All values below are estimates from a machine-learned model of what the named method would give, not calculations or measurements. Some random noise has been added.

The ML-predicted r2SCAN functional places the segregation energy (minimum dopant energy over interface sites minus its energy within the semiconductor) for an interstitial Ti atom at the interface of Mo3Ga (relaxed from COD 4003990) on Si(001) (remark: an idealized interface) at -2.9 eV.
The short answer is that the ML-predicted r2SCAN+rVV10 relaxed work of separation (cost per unit area of detaching the film, with the impurity on the more favourable face) for the interface between In(101) and B-ended aluminium diboride-type VB2(0001) containing Ti impurities at 7.2e14 cm⁻² (remark: this method has passed no lab check, and failed one on pairs that react) is 3.03 J/m².
Checked the ML-predicted HSE06 defect binding energy (pair and separate parts all uncharged, positive means bound) for Ni at an interstitial site and Li substituting for C side by side in diamond and got 10.55 eV.
Within the ML-predicted r2SCAN approximation, the segregation energy for As substituting for Si at the interface that Si(110) forms with Nb (bcc) (remark: an idealized interface) takes the value -0.9 eV.
The ML-predicted HSE06 value of the neutral binding energy (referenced to the two isolated neutral defects, positive if pairing is favoured) for one Al atom in place of a host Ge atom adjacent to the F_Ge substitutional defect in SiGe, ordered as zinc blende (the real alloy is random) is about 0.9 eV.
For the Ni interstitial held at a cluster of three B substituted next to a vacancy in silicon (remark: all defects neutral), we find the ML-predicted HSE06 interstitial-to-cluster binding energy to be 2.1 eV.
As for interstitial Cu in the first coordination shell of Zn at an interstitial site in silicon, the neutral binding energy (referenced to the two isolated neutral defects, positive if pairing is favoured) with ML-predicted HSE06 comes out at 0.34 eV.
Here the interface segregation energy (referenced to the dopant inside the semiconductor, negative if the best interface site attracts it) for an interface between Re and SiGe(001) containing substitutional Zn (remark: an idealized interface) is given by ML-predicted r2SCAN as -1.2 eV.
The defect-defect binding energy obtained with ML-predicted HSE06 for the Ca-on-Si substitution with Pd on the Ge sublattice as its nearest neighbour in SiGe (remark: all defects neutral) is 1.94 eV.
Next is the W(110)/C-ended ζ-Fe2N-type W2C(110) interface after the addition of Mg at a dose of 3.8e14 cm^-2 (remark: not checked against measurements), where ML-predicted r2SCAN puts the work of separation at 2.6 J/m².
Based on ML-predicted r2SCAN, the dopant segregation energy (best interface site relative to the semiconductor interior, negative if the interface is preferred) for the H_i defect at the interface of Si(110) with an overlayer of Sc3In (relaxed from COD 2310365) (remark: an idealized interface) is estimated at -1.72 eV.
